{"compound": "AcF3", "space_group": "Pmma", "method": "ML-DFT (r2SCAN)", "hole effective mass m_p* [m₀]": 4}
{"compound": "LuHfRu2", "space_group": "Fm-3m", "method": "ML-DFT (r2SCAN)", "elastic shear modulus [GPa]": 84}
{"compound": "LaMo6Te8", "space_group": "R-3, no. 148", "method": "ML-DFT (r2SCAN)", "ω_p [eV]": 1.2}
{"compound": "Ca2AuPd4Ge3", "space_group": "P-4m2, no. 115", "method": "ML-DFT (r2SCAN)", "formation energy [eV per atom]": -0.7}
{"compound": "P63/mmc RhTe(10-10) on Pnma YScO3(001)", "method": "ML-r²SCAN+rVV10", "remark": "this method failed a lab check", "work of separation (WoS) [J/m2]": 0.7}
{"compound": "Sr6Cr6In3Co10", "space_group": "Pnma, no. 62", "system": "vacancy-mediated strontium self-diffusion, path: the easiest", "method": "ML-r²SCAN on a learned potential's paths", "diffusion energy barrier [eV]": 0.6}
{"compound": "Mg2SiGeP4", "space_group": "Pc", "system": "(001) surface", "method": "ML-r²SCAN+rVV10", "VBM depth below vacuum [eV]": 5.4}
{"compound": "BaSr5TiRu3SbO18", "space_group": "R3", "system": "Ba vacancy", "method": "ML-DD-RSH-CAM", "remark": "further charges may be stable", "trap level E_t − E_v (0/−) [eV]": 1.1}